Surrogate-model predictions

When the Mo_C substitutional defect with the Ba_C substitutional defect as its nearest neighbour in diamond (C) is calculated with ML-HSE06, the binding energy (positive if they attract) (Ba_C(-1) + Mo_C(+1) → Ba_C–Mo_C(0)) is 5.44 eV.

When a complex of Br on the Te site and interstitial Ni in zinc-blende CdTe is calculated with estimated HSE06, the binding energy (positive if they attract) (Br_Te(+1) + Ni_i(0) → Br_Te–Ni_i(+1)) is 0.18 eV.

When vacancy-mediated S_Mo (V_Mo partner) in bcc Mo is calculated with ML-r2SCAN, the activation energy for migration is 1.42 eV.

We ran estimated HSE06 on Sc at a site normally held by C with the As-on-C substitution as its nearest neighbour in 4H-SiC and found that its binding energy associated with As_C(+1) + Sc_C(+2) → As_C–Sc_C(+3) is -0.39 eV.

We ran estimated HSE06 on the interstitial Zr atom, q = +4 in rhombohedral YOF and found that its energy barrier for diffusion (excluding formation) is 2.41 eV.

We ran estimated HSE06 on Cu replacing an In atom next to substitutional Mn on the In sublattice in bixbyite In2O3 (space group Ia-3) and found that its defect-pair binding energy for Cu_In(0) + Mn_In(+2) → Cu_In–Mn_In(+2) is 0.43 eV.

When rhenium at a gallium site next to a gallium interstitial in monoclinic Ga2O3 is calculated with ML-HSE06, the binding energy (positive if they attract) (Re_Ga(0) + Ga_i(+1) + 2 e⁻ → Re_Ga–Ga_i(-1)) is 1.26 eV.

When Fe on Zr's site next to interstitial O in monoclinic ZrO2 is calculated with ML-HSE06, the fixed-charge binding energy for Fe_Zr(0) + O_i(+2) → Fe_Zr–O_i(+2) is 0.52 eV.

We ran estimated r2SCAN on vacancy-mediated Se_O (V_O partner), q = 0 in TiO2 (anatase) and found that its long-range migration barrier is 2.75 eV.

When the first-neighbour pair formed by the V_N defect and an interstitial Co atom in cubic BN is calculated with ML-HSE06 (remark: shallow levels aren't counted), the ε(0/-1) referenced to the valence band edge is 5.07 eV.

We ran surrogate HSE06 on a complex of a single Li interstitial and one C atom in place of a host Ga atom at nearest-neighbour separation in wurtzite GaN (space group P63mc) and found that its neutral binding energy is 0.95 eV.

We ran estimated HSE06 on a complex of a Se atom occupying a P site and a Sr_Ga substitution in zinc-blende GaP (space group F-43m) and found that its binding energy of the complex formed via Se_P(+1) + Sr_Ga(-1) → Se_P–Sr_Ga(0) is 0.63 eV.